# Values estimated by a neural network for known or invented materials (not simulated directly)

Crystal & Space group & Method & Volume [Å³/atom] \\
\hline
Pd12Au3As & Pmm2 & ML-r2SCAN meta-GGA & 15.4 \\
orthorhombic aluminum titanium nitride Al$_{7}$Ti$_{18}$N$_{12}$ & Pmma & ML-GGA-PBEsol & 11.7 \\